crystal  space group  functional  static εr
lithium perrhenate (LiReO₄)  R3m  ML-r²SCAN  4.38
CsCeCl₅  C2/c  ML-r2SCAN and r2SCAN+rVV10  7.7
ScGaO3  P21/m  ML-r²SCAN  11.5
LiBaN  Pnma  ML-r²SCAN  25.2
AgCrO₄  P4/n  ML-r2SCAN+U, with HSE06's ε∞  9.9
CsAc(SO4)2  P-1  ML-r²SCAN  8.2
Pr₃Si₂O₇Cl₃  P2₁  ML-r²SCAN  12.5
Mn3Ti3Te2O16  Cm  ML-r2SCAN+U, with HSE06's ε∞  19.5
BiZrTaO₆  Pc  ML-HSE06  51.0
HgGa2S4  Fd-3m  ML-r²SCAN  18.4
CsUP3O11  P21/c  ML-r²SCAN  6.53
Lu6Zn2CdO12  Cm  ML-r²SCAN  14.5